Estimated by a model fitted to DFT

Ni(001)/TaN-terminated Ta₂N(11−21) interface / ML-estimated r2SCAN+rVV10 (remark: this method has passed no lab check, and failed one on pairs that react) / reversible work per unit area to separate the interface into two free surfaces: 4.82 J m-2
Im-3m Mo(100) on Fm-3m SrSe(100) / ML-estimated r2SCAN+rVV10 (remark: this method failed a lab check: work of separation) / work per unit area to separate the interface into two free surfaces: 1.27 J m-2
TiN(001) on Cu2O(111) (cuprite structure) / ML-estimated r2SCAN+rVV10 (remark: this method failed a lab check: a work of adhesion's change between two substrates) / reversible work per unit area to separate the interface into two free surfaces: 1.47 J m-2
Zr(0001) on C(001) (diamond structure) / ML-estimated r2SCAN+rVV10 (remark: this method failed its lab check) / reversible work per unit area to separate the interface into two free surfaces: 4.46 J m-2